Estimated by a model fitted to DFT

ML-predicted r²SCAN+rVV10 gives Y(0001) on C-ended Ti3AlC(001) (antiperovskite structure) (remark: this method has passed no lab check, and failed one on pairs that react) a work of separation of 2.61 J/m².
ML-predicted r²SCAN+rVV10 gives I4/mcm V5Si3(100) on Pm-3m MgPd(100) a work of separation of 3.83 J/m².